Please note that all values here are machine-learned estimates of the indicated method's results, not actual calculations or measurements. Some random noise has been added.

The table lists the ML-HSE06 hybrid DFT binding energy of the complex for neutral defects (isolated defects minus complex) for the Pt_i–N_O complex in magnesium oxide as about 3.66 eV.
The ML-HSE06 hybrid DFT number for the binding energy (positive if they attract) (between neutral defects) of an indium-site vacancy next to a copper interstitial defect in CuAu-type InGaAs2 (ordered alloy structure) is about 2.48 eV.
This section concerns Va_Sc–N_i in cubic Sc2O3, whose Eb for neutral defects (isolated defects minus complex) in ML-HSE06 hybrid DFT is about 3.8 eV.
For the binding energy Eb for neutral defects (energy cost of separating the pair) of the N_{Te}-Co_{i} associate in cubic zinc telluride, ML-HSE06 hybrid DFT yields 2.1 eV.
The ML-HSE06 hybrid DFT data give the association energy (energy cost of separating the pair) for neutral defects for a sulfur substitutional on selenium adjacent to a chlorine substitutional on selenium in ZnSe as 0.48 eV.
Property: binding energy (positive if they attract) (between neutral defects); system: Ag on Zr's site next to Cu on Zr's site in ZrSiO4 (I41/amd); ML-HSE06 hybrid DFT value: about 0.49 eV.
The ML-HSE06 hybrid DFT data give the binding energy (positive if they attract) (between neutral defects) for interstitial F next to interstitial Ru in rutile TiO2 (P42/mnm) as 3.4 eV.
In the case of a vacancy of Ga next to Au on In's site in CuAu-I ordered InGaAs2 (P-4m2, an ordered alloy), the association energy (> 0 is attractive) for neutral defects from ML-HSE06 hybrid DFT is 0.2 eV.
For a system consisting of Cr in an interstitial position paired with the O self-interstitial (Cr<sub>i</sub>–O<sub>i</sub>) in rutile (titania), the ML-HSE06 hybrid DFT binding energy (neutral defects, isolated defects minus complex) is about 2.9 eV.
